Read every value below as a machine-learned estimate of what the stated method would give, not as a calculation or measurement. Some random noise has been added.

The value we adopt for the ML-r²SCAN dopant segregation energy of the Mn interstitial at the interface of Tl on Ge(111) (remark: an idealized interface) is about -1.6 eV.
As for a layer of TiN(001) on a substrate of LaPO4(010) (monazite type) with Cl at a dose of 1.0e15 cm^-2 sandwiched between them (remark: not checked against measurements), the separation energy per unit area (after relaxation, impurity kept on the side that minimizes the energy) with ML-r²SCAN comes out at 0.17 J/m^2.
Property: binding energy of the complex for neutral defects (isolated defects minus complex); system: Ta replacing Si neighboring vanadium at an interstitial site in zinc-blende SiGe (F-43m, alloy in an ordered configuration); ML-HSE value: 1.8 eV.
According to ML-HSE, the Eb (energy cost of separating the pair) for neutral defects for a Cr_Si-Cr_Si pair in diamond cubic Si (Fd-3m) equals 1.7 eV.
For the relaxed work of separation for Ir(001) deposited over 11.3 N atoms per square nanometre on VN(110) (rock salt type) (remark: this method has passed no lab check, and failed one on pairs that react), the ML-r²SCAN+rVV10 value is about 2.80 J/m^2.
Our ML-r²SCAN estimate of the best-site segregation energy (interface minus semiconductor interior) for an extra Ti atom between lattice sites at the interface of Si(100) with an overlayer of Ta0.7La0.3O2.2 (remark: an idealized interface; a learned potential made the glass) is -1.2 eV.
Modelling a manganese substitutional on indium paired with an antimony substitutional on indium in bixbyite indium oxide (Ia-3) with ML-HSE, one finds that the binding energy (positive if they attract) (between neutral defects) is -0.3 eV.
The predicted interfacial work of separation for Ni(111) deposited over an amount of S equivalent to 0.32 ML on MgGa2O4(001) (spinel type) (remark: not checked against measurements), using ML-r²SCAN, is 0.06 J/m^2.
